Estimates, from a fitted model

entry: LiScCl4 | ML-estimated rigidity modulus | 10.7 GPa
entry: Mg2Si0.441Hf0.049Sn0.5Bi0.01 [Fm-3m, no. 225] | ML-estimated rigidity modulus | 30.6 GPa
entry: Hf0.98Ti0.02C0.97 | ML-estimated rigidity modulus | 202 GPa
entry: Sr2CeO4 [Pnma, no. 62] | ML-estimated rigidity modulus | 48.1 GPa